Surrogate-model predictions

Cd(0001) bonded to WO₃(1̄01) was studied in surrogate r2SCAN+rVV10 (remark: this method failed a lab check: a work of adhesion's change between two substrates), where its work of separation equals 0.6 J/m². P63/mmc Co(0001) on C2/c Ba2ZnO3(001) was studied in surrogate r2SCAN+rVV10 (remark: this method failed a lab check: work of separation), where its work of separation equals 1.2 J/m². Within surrogate r2SCAN+rVV10, orthorhombic PtGe₂(110)/cubic CoGa(110) is found to have a work of separation of 2 J/m². Within surrogate r2SCAN+rVV10, cubic ScPt(110)/tetragonal WSi₂(001) is found to have a work of separation of 3.5 J/m². Within surrogate r2SCAN+rVV10, body-centered cubic K(110)/anti-ThCr2Si2-type Gd₂BiO₂(101) is found to have a work of separation of 0.9 J/m². cubic ZrIr₃(100)/hexagonal NiSb(0001) was studied in surrogate r2SCAN+rVV10, where its work of separation equals 4.1 J/m². PuBr3-type DyCl₃(001)/rhombohedral NaInSe₂(101̄4) was studied in surrogate r2SCAN+rVV10, where its work of separation equals 0.3 J/m². Within surrogate r2SCAN+rVV10, cubic LuRh₂(100)/cubic Laves phase YRh₂(110) is found to have a work of separation of 3.6 J/m². Within surrogate r2SCAN+rVV10, orthorhombic Pd₂B(010)/NaCl-type InTe(110) is found to have a work of separation of 1.5 J/m². Within surrogate r2SCAN+rVV10, Cmcm TaB(010) on P63/mmc Be(0001) is found to have a work of separation of 4.3 J/m². Within surrogate r2SCAN+rVV10, Nb(110) bonded to WB(112) (remark: this method has passed no lab check, and failed one on pairs that react) is found to have a work of separation of 4.8 J/m². Within surrogate r2SCAN+rVV10, face-centered cubic Pd(110)/tetragonal Zn₃P₂(100) (remark: this method failed a lab check: work of separation) is found to have a work of separation of 3.1 J/m². Re(0001) on Ca-ended CaSnO3(010) (orthorhombic perovskite structure) was studied in surrogate r2SCAN+rVV10 (remark: this method failed a lab check: a work of adhesion's change between two substrates), where its work of separation equals 1.3 J/m². orthorhombic MgB₄(100)/rhombohedral RbLaS₂(0001) was studied in surrogate r2SCAN+rVV10, where its work of separation equals 0.4 J/m². Within surrogate r2SCAN+rVV10, hexagonal MoP(0001)/SiO₂(101) (I4̄2d) (remark: this method failed a lab check: work of separation) is found to have a work of separation of 2.7 J/m². Within surrogate r2SCAN+rVV10, tetragonal Nb₃Si₂(100)/monoclinic TaSe₃(001) is found to have a work of separation of 2.8 J/m². Within surrogate r2SCAN+rVV10, Pm-3m TmAu(111) on Cmcm TaB(010) is found to have a work of separation of 3.5 J/m². tetragonal CuAu(110)/orthorhombic inverse perovskite Sr₃SiO(100) was studied in surrogate r2SCAN+rVV10 (remark: this method failed a lab check: work of separation), where its work of separation equals 1.7 J/m². Within surrogate r2SCAN+rVV10, rhombohedral As(0001)/hexagonal Zr₅Al₃C(101̄1) is found to have a work of separation of 2.4 J/m². CsCl-type YAg(111)/high-temperature hexagonal BaAl₂O₄(0001) was studied in surrogate r2SCAN+rVV10 (remark: this method failed a lab check: work of separation), where its work of separation equals 2.7 J/m². P6/mmm NdGa2(10-12) on Pa-3 CuS2(100) was studied in surrogate r2SCAN+rVV10, where its work of separation equals 2.9 J/m². trigonal ThCu₂P₂(0001)/cubic InP(111)B was studied in surrogate r2SCAN+rVV10, where its work of separation equals 1.2 J/m². orthorhombic SrHfO₃(010)/orthorhombic Cs₂Se₃(010) was studied in surrogate r2SCAN+rVV10, where its work of separation equals 0.6 J/m². Be(0001) on Ta-ended Ta2N(0001) (ε-Fe2N structure) was studied in surrogate r2SCAN+rVV10 (remark: this method has passed no lab check, and failed one on pairs that react), where its work of separation equals 4.7 J/m². Within surrogate r2SCAN+rVV10, P63/mmc Hf(10-11) on P63/mmc Tb(0001) is found to have a work of separation of 2.9 J/m². I4/mmm In(110) on Immm Na2PtO2(001) was studied in surrogate r2SCAN+rVV10 (remark: this method failed a lab check: work of separation), where its work of separation equals 0.6 J/m². Within surrogate r2SCAN+rVV10, orthorhombic CsCuO(110)/α-CaF₂(111) is found to have a work of separation of 0.2 J/m². tetragonal AgAlSe₂(110)/β-ThCl₄(101) was studied in surrogate r2SCAN+rVV10, where its work of separation equals 0.5 J/m². Within surrogate r2SCAN+rVV10, Cmcm ScGe(001) on Pm-3n V3Sn(110) is found to have a work of separation of 3.4 J/m². Within surrogate r2SCAN+rVV10, P6/mmm YCu5(0001) on P63/mmc Tc(0001) is found to have a work of separation of 3.9 J/m². orthorhombic PtSi(011)/tetragonal Hf₃Si₂(100) was studied in surrogate r2SCAN+rVV10, where its work of separation equals 3.3 J/m². Within surrogate r2SCAN+rVV10, body-centered cubic V(110)/cubic Cu₃TaS₄(100) (remark: this method failed a lab check: work of separation) is found to have a work of separation of 2.5 J/m².